Machine-learning estimates, not calculations

rock-salt MgO, interstitial O beside Ge at a Mg site | estimated HSE06 | binding energy of the complex formed via Ge_Mg(+2) + O_i(0) → Ge_Mg–O_i(+2): 0.04 eV
3C-SiC, substitutional Hf on the C site in the first coordination shell of the Pd-on-C substitution | surrogate HSE06 | binding energy (positive if they attract) (Fermi level at mid-gap): 1.02 eV
ZB InP, empty In lattice site directly beside one Te atom in place of a host P atom | ML-estimated HSE06 | binding energy (positive if they attract) (Te_P(+1) + v_In(-1) → Te_P–v_In(0)): 1.17 eV
BAs, H_i [-1], zinc-blende | ML-estimated r2SCAN | activation energy for migration: 1.1 eV